Estimates from a network trained on simulations for possibly hypothetical materials (not first-principles results).

GaHF4 in R3c, #161 by ML-r²SCAN+rVV10 => conduction-band effective mass 0.55 m_0